Surrogate-model predictions

We ran ML-HSE06 on P substituting for O next to the O interstitial in monoclinic HfO2 in P21/c and found that its binding energy with pair and constituents neutral is 3.21 eV.
When the 1NN complex of one Al atom in place of a host Si atom with Sb occupying one Si site in 3C-SiC is calculated with estimated HSE06, the stabilization energy of the pair in Al_Si(-1) + Sb_Si(+1) → Al_Si–Sb_Si(0) is 0.42 eV.